Estimated by a model fitted to DFT

ML-HSE06 run on alpha-Al2O3 (space group R-3c), Si on the Al site paired with a Fe interstitial finished: charge-neutral pair binding energy = 1.29 eV
ML-HSE06 run on bixbyite In2O3 (space group Ia-3), extra, interstitial H atom beside Be on the In site finished: energy gain upon Be_In(-1) + H_i(+1) → Be_In–H_i(0) = 1.11 eV
ML-estimated HSE06 run on zinc-blende CdTe, substitutional Cl on the Te sublattice next to Hf in place of one Cd atom finished: binding energy when E_F lies at mid-gap = -0.61 eV
ML-estimated HSE06 run on 4H-SiC (space group P63mc), N_i-Na_i pair finished: binding energy in the neutral charge state = 2.45 eV
surrogate HSE06 run on monoclinic Ga2O3, B on Ga's site next to K on Ga's site finished: pair binding energy for a Fermi level at mid-gap = 0.78 eV
ML-predicted HSE06 run on diamond cubic Si (space group Fd-3m), C_Si-Co_i pair finished: pair binding energy at total charge +1 = -0.11 eV
surrogate HSE06 run on polar orthorhombic HfO2, Al_Hf-Li_Hf complex finished: binding energy (Fermi level at mid-gap) = -0.11 eV
ML-estimated HSE06 run on BN (space group F-43m), nearest-neighbour pair of S substituting for N and one N atom in an interstitial position finished: energy gain upon S_N(+1) + N_i(-1) → S_N–N_i(0) = 1.35 eV
surrogate HSE06 run on zinc-blende GaAs, Re substituting for Ga directly beside an interstitial Li atom finished: fixed-charge binding energy for Re_Ga(-1) + Li_i(+1) → Re_Ga–Li_i(0) = 0.49 eV
ML-predicted HSE06 run on zinc-blende InP, complex of a Si atom occupying an In site and a Li interstitial finished: binding energy for E_F pinned at the conduction band's bottom = -0.4 eV
ML-estimated HSE06 run on germanium, H_i defect in the first coordination shell of an interstitial C atom finished: energy lowering upon pairing, C_i(-1) + H_i(+1) → C_i–H_i(0) = 2.3 eV
ML-predicted HSE06 run on cubic BAs (space group F-43m), 1NN complex of a single Hf atom replacing B with a vacancy on the As sublattice finished: pair binding energy at total charge +1 = 1.85 eV
ML-predicted HSE06 run on wurtzite AlN (space group P63mc), substitutional W on the Al site and Ga occupying one Al site side by side finished: neutral complex dissociation energy = -0.02 eV
ML-estimated HSE06 run on rutile TiO2, nearest-neighbor pair of a chlorine interstitial and silicon in place of one titanium atom finished: reaction energy gain for Si_Ti(+1) + Cl_i(+1) → Si_Ti–Cl_i(+2) = 0.36 eV
surrogate HSE06 run on crystalline InGaZnO4, with Ga and Zn ordered in rows, Al_In-Y_Ga complex finished: binding energy evaluated at the conduction band's bottom = 0.19 eV
estimated HSE06 run on α-quartz SiO2, Ba atom occupying a Si site next to C on the O site finished: stabilization energy of the pair in Ba_Si(-2) + C_O(0) → Ba_Si–C_O(-2) = 0.62 eV